Estimates for ideal, clean interfaces

formula & theory & work of separation [J/m²] \\
\hline
LaRu$_{2}$(111) covered by MnPt(110) & ML-predicted r²SCAN+rVV10 & 3 \\
TiB(001) covered by TiIr$_{3}$(110) & ML-predicted r²SCAN+rVV10 & 5.4 \\